Neural-network predictions

Task: estimate the ML-r²SCAN+rVV10 with HSE06 band edges result for monolayer BiOBr on TaS2 (remark: this method failed a lab check).
Answer: n-type Schottky barrier 1.23 eV